A fitted model's guesses for known or invented materials:

Q: What does ML-r2SCAN meta-GGA give for the Nb3Te4/In2AsP(110) contact?
A: The interface energy is 0.6 J m-2.

Task: estimate the ML-r2SCAN meta-GGA result for the Na/3C-SiC(100) contact.
Answer: interface energy 1.8 J m-2

Task: estimate the ML-r2SCAN meta-GGA result for the TiCr2/CdZnTe2(110) contact.
Answer: interface energy 0.8 J m-2

Q: What does ML-r2SCAN meta-GGA give for the Y2In/Si(111) contact?
A: The interface energy is -0.3 J m-2.

Q: What does ML-r2SCAN meta-GGA give for the CuSe2/6H-SiC(0001) contact?
A: The interface energy is 1.2 J m-2.

Task: estimate the ML-r2SCAN meta-GGA result for HfSn on GaN(10-10).
Answer: interface energy -0.2 J m-2

Q: What does ML-r2SCAN meta-GGA give for the Ir/AlP(001) contact?
A: The interface energy is 0.6 J m-2.

Task: estimate the ML-r2SCAN meta-GGA result for ScPt3 on Si(110), with segregated Zr.
Answer: interface energy -0.5 J m-2

Q: What does ML-r2SCAN meta-GGA give for the Sn/c-BN(001) contact?
A: The interface energy is 4.6 J m-2.

Task: estimate the ML-r2SCAN meta-GGA result for the Mo5Si3/AlGaSb2(110) contact.
Answer: interface energy 1.4 J m-2

Q: What does ML-r2SCAN meta-GGA give for Hf3Ge2 on AlN(0001)?
A: The interface energy is 2.1 J m-2.

Task: estimate the ML-r2SCAN meta-GGA result for the Pt3Sn/BAs(110) contact.
Answer: interface energy 0.8 J m-2